This document contains no calculations or measurements, only machine-learned estimates of what each named method would give. Some random noise has been added.

In this work, the neutral-interstitial binding energy for the Ni interstitial bound to the vacancy-centred Zn2V cluster in diamond cubic elemental silicon at the ML-estimated HSE level is 1.8 eV.
Modelling the complex formed when an interstitial Cu atom joins the vacancy-centred CV cluster in diamond cubic Si (Fd-3m) with ML-estimated HSE, one finds that the neutral-interstitial binding energy is 4.0 eV.
Result for the titanium-cobalt pair (Ti_i–Co_Hf) in hafnon (hafnium orthosilicate), ML-estimated HSE level, E_bind (energy released on pairing) for neutral defects: 9.8 eV.
Entry for the Pt(111)/MgO(110) stack with B impurities at 1.3e15 cm⁻² between the layers (remark: this method failed a lab check: a work of adhesion's change between two substrates): ML-estimated r2SCAN+rVV10 separation energy per unit area (after relaxation, impurity kept on the side that minimizes the energy) = about 3.2 J m⁻².
